Values estimated by a neural network for real and hypothetical materials (not calculations):

When C₉H₁₂N₂O₅ (F4̄3m, cubic) is calculated with ML-HSE06, the predicted band gap E_g is 5.2 eV.

We ran ML-r²SCAN+U on PbFeCr₂F₈ (P2₁, monoclinic) (remark: without LO-TO splitting) and found that its highest-frequency Γ mode without LO–TO splitting is 515 cm^-1.